Within an ML model of a learned potential, amorphous S15Te85 is found to have a density (d) of 5.52 g/cm^3.
non-crystalline Te-Se (30 at.% Se, balance Te) was studied in ML-r²SCAN+rVV10 (remark: a learned potential made the glass), where its mass per unit volume equals 5.43 g/cm^3.
Within an ML model of a learned potential, amorphous Ge13Sb8Se79 is found to have a density (d) of 4.28 g/cm^3.
trigonal NaAuO2 (sodium aurate) (P3121) was studied in ML-HSE06, where its electronic dielectric constant equals 4.05.
Interstitial N in trigonal ordered Ga0.5Al0.5N (P3m1) was studied in ML-HSE06 (remark: further charges may be stable), where its (0/+1) defect level above the top of the valence band equals 2.06 eV.
monoclinic Na2Cu2ThSe4 (C2/m) was studied in ML-r²SCAN+rVV10, where its electron band mass equals 0.66 mₑ.
PdS2(001) covered by LiBr(100) was studied in ML-r²SCAN+rVV10 with HSE06 band edges, where its valence band step from PdS2 to LiBr equals -1.82 eV.
Ta2Si(112)/PbO(100) was studied in ML-r²SCAN+rVV10 (remark: this method failed a lab check), where its interfacial work of separation equals 1.17 J m-2.
hexagonal Y2CuGaGe2 (P-6m2) was studied in ML-r2SCAN, where its plasma energy ħω_p equals 3.36 eV.
hexagonal CoPd2Pt (P-6m2) was studied in ML-PBEsol, where its G equals 76 GPa.
orthorhombic InSnI3 (Pnma) was studied in ML-G0W0 with spin-orbit coupling, where its estimated band-gap energy equals 2.27 eV.
Within ML-HSE06, monoclinic SrSnS2 (P21/c) is found to have an electronic dielectric constant of 6.94.
a Sn(110)/Ca2Si(001) stack was studied in ML-r²SCAN+rVV10 with HSE06 band edges (remark: this method failed a lab check), where its Φ_Bn equals 0.49 eV.
Within ML-r²SCAN+rVV10, amorphous Zn76Ge19In5 oxide (remark: a learned potential made the glass) is found to have a modulus of elasticity in tension of 87 GPa.
tetragonal Si2SnRu3O12 (I41md) was studied in ML-r²SCAN+U, where its G equals 129 GPa.
the tetragonal Hf2SiAl (110) surface (I41md) was studied in ML-r2SCAN, where its electron work function equals 4.32 eV.
Ca(001) on Nb2O5(111) (B-type pentoxide structure) was studied in ML-r²SCAN+rVV10 (remark: this method failed a lab check), where its interfacial work of separation equals 2.45 J m-2.
Within ML-r2SCAN, Y3In10TeRhO24 (P-1) is found to have an ε_∞ (r2SCAN) of 4.55.
a-Co0.48Fe0.31Zr0.12Si0.09 was studied in ML-r2SCAN (remark: a learned potential made the glass), where its mass per unit volume equals 7.76 g/cm^3.
Sr on Ag's site in AgCuCdSiTe4 (I-4) was studied in ML-r²SCAN+rVV10 with HSE06 band edges (remark: further charges may be stable), where its (0/+1) defect level above the top of the valence band equals 1.10 eV.
Within an ML model of a learned potential, non-crystalline Ti0.61Al0.25Ge0.14O1.88 is found to have a density (d) of 3.94 g/cm^3.
the tetragonal SrIr2Ga2 (105) surface (I4/mmm) was studied in ML-r2SCAN, where its electron work function equals 3.44 eV.
the monoclinic C14H14N4O7 (12-1) surface (P21) was studied in ML-r2SCAN, where its IP equals 5.93 eV.
Within ML-r²SCAN+rVV10, the cubic BaTaO3 (210) surface (Pm-3m) is found to have an electron work function of 2.32 eV.